Mg₃Be₃Zn₂S₈ (magnesium beryllium zinc sulfide) [P1]
functional: ML-r2SCAN
formation energy: -1.28 eV per atom

CsBa₄LiSn₂Nb₄O₂₀ [P1̄]
functional: ML-r2SCAN
formation energy: -2.70 eV per atom

PuAl₃Ti₄ intermetallic [P4̄m2]
functional: ML-r2SCAN
formation energy: -0.27 eV per atom

La₂NiN₅ (lanthanum nickel nitride) [P2₁]
functional: ML-r2SCAN+U
formation energy: -0.83 eV per atom